# Values estimated by a neural network for known or invented materials

Calculations on Fm-3m PbSe(111) on C2/c GdNbO4(22-1) with ML-r²SCAN+rVV10 yield a shortest interatomic distance across the interface of 2.58 Å.

Calculations on BaCu4S3(010) on top of PtCoO2(0001) with ML-r²SCAN+rVV10 yield a shortest interatomic distance across the interface of 2.38 Å.

Calculations on P21/m ZrTe3(001) on I4/mmm Sr4As2O(110) with ML-r²SCAN+rVV10 yield a shortest interatomic distance across the interface of 3.25 Å.

With ML-r²SCAN+rVV10, we obtain for PbS(110) on top of CaBiO3(010) (C2/m), lattice match 3 a shortest interatomic distance across the interface of 2.20 Å.

Calculations on Mo2C(010) on top of SiO2(100) (P41212) with ML-r²SCAN+rVV10 yield a shortest interatomic distance across the interface of 1.91 Å.

Calculations on Sr3Sn2O7(100) on top of BaCu2O2(001) with ML-r²SCAN+rVV10 yield a shortest interatomic distance across the interface of 1.91 Å.

With ML-r²SCAN+rVV10, we obtain for Pd(111) on top of Ge(111) a shortest interatomic distance across the interface of 2.37 Å.

With ML-r²SCAN+rVV10, we obtain for P63/mmc Zr2InN(10-10) on I-42d CuGaS2(101) a shortest interatomic distance across the interface of 2.38 Å.

Calculations on Co2Al9(001) on top of Ga2AsP(001) [zincblende (100)] with ML-r²SCAN+rVV10 yield a shortest interatomic distance across the interface of 2.29 Å.

Calculations on PbO(100) on top of Sb2Te3(0001) with ML-r²SCAN+rVV10 yield a shortest interatomic distance across the interface of 3.81 Å.

With ML-r²SCAN+rVV10, we obtain for Cu(110) on top of Ca2Ge(001), lattice match 2 a shortest interatomic distance across the interface of 2.42 Å.

Calculations on Fddd SrN6(113) on I-42d AgGaSe2(101) with ML-r²SCAN+rVV10 yield a shortest interatomic distance across the interface of 2.12 Å.

Calculations on Ag(111) on top of GaGeTe(0001), lattice match 2 with ML-r²SCAN+rVV10 yield a shortest interatomic distance across the interface of 2.91 Å.

With ML-r²SCAN+rVV10, we obtain for LaCuO3(01-12) on top of RuAl(110), lattice match 2 a shortest interatomic distance across the interface of 1.82 Å.

Calculations on P63/mmc BN(0001) on Fm-3m RbH(100) with ML-r²SCAN+rVV10 yield a shortest interatomic distance across the interface of 3.32 Å.

Calculations on Cs2O(0001) on top of trigonal Pr2O3(0001) with ML-r²SCAN+rVV10 yield a shortest interatomic distance across the interface of 3.50 Å.